{"compound": "LaMgSiC", "space_group": "R3", "method": "ML-r2SCAN", "color coordinate L*": 71}